We used a machine-learned model to estimate what the named method would give for every value below; these are not calculations or measurements. Some random noise has been added.

If surrogate r2SCAN is used for the Pb (fcc)/Ge(001) interface with an extra Zr atom between lattice sites (remark: an idealized interface), the resulting interfacial dopant segregation energy is -1.87 eV.
Entry for a single Co interstitial at the junction of YSi and SiGe(001) (remark: an idealized interface): surrogate r2SCAN segregation energy per atom (most stable interface position minus a position inside the semiconductor) = -2.5 eV.
Here the minimum segregation energy (interface minus semiconductor interior, at the most favourable site) for the BaGe/Si(111) heterointerface hosting one Co atom in an interstitial position (remark: an idealized interface) is given by surrogate r2SCAN as about -1.0 eV.
Going by surrogate r2SCAN, the solute segregation energy (energy with the dopant at its preferred interface site less that with it in the semiconductor) for a single Au interstitial at the interface of Si(001) with an overlayer of Pt2Ge (remark: an idealized interface) should be about -2.56 eV.
For the segregation energy per atom (most stable interface position minus a position inside the semiconductor) of a single Mo interstitial at the interface of Ge(111) with an overlayer of Ca5Si3 (remark: an idealized interface), surrogate r2SCAN yields -1.0 eV.
Density functional theory with surrogate r2SCAN puts the segregation energy for a single Li interstitial at the interface between IrGa (relaxed from COD 1523837) and SiGe(110) (remark: an idealized interface) at -1.0 eV.
Note that the surrogate r2SCAN segregation energy (minimum dopant energy over interface sites minus its energy within the semiconductor) for an interstitial Ta atom at the interface of Si(111) with an overlayer of Hf5Si3 (Mn5Si3 type) (remark: an idealized interface) is -2.85 eV.
In the case of an interstitial Al atom at the Ca (fcc)/Si(111) interface (remark: an idealized interface), the segregation energy (best interface site versus semiconductor bulk, negative values favour pile-up) from surrogate r2SCAN is -2.7 eV.
For B at an interstitial site at the junction of Li and Ge(001) (remark: an idealized interface), surrogate r2SCAN gives the best-site segregation energy (interface minus semiconductor interior) as about -3.47 eV.
Using surrogate r2SCAN, we find that the interfacial segregation energy (energy at the preferred interface site, taking the semiconductor interior as zero) for a single As atom replacing Ge at the Zr5Ge3/Ge(110) interface (remark: an idealized interface) is -1.2 eV.
The surrogate r2SCAN segregation energy (minimum dopant energy over interface sites minus its energy within the semiconductor) for interstitial Nb placed at the HfSi2-on-SiGe(001) interface (remark: an idealized interface) is about -3.1 eV.
Evaluating the minimum segregation energy (interface minus semiconductor interior, at the most favourable site) for substitutional Be where Ni2Ge (Co2Si type) meets Si(110) (remark: an idealized interface) with surrogate r2SCAN gives about -1.7 eV.
For a system consisting of one Zr atom in an interstitial position at the Si(111) face beneath a layer of V3Ge (relaxed from COD 1538974) (remark: an idealized interface), the surrogate r2SCAN segregation energy per atom (most stable interface position minus a position inside the semiconductor) is about -3.1 eV.
Density functional theory with surrogate r2SCAN puts the segregation energy for a substitutional N atom at the interface between amorphous Zr0.7La0.3O1.85 and Si(001) (remark: an idealized interface; a learned potential made the glass) at -2.6 eV.
Property: interfacial segregation energy; system: Te on the Si sublattice where VRh3 meets Si(111) (remark: an idealized interface); surrogate r2SCAN value: -1.5 eV.
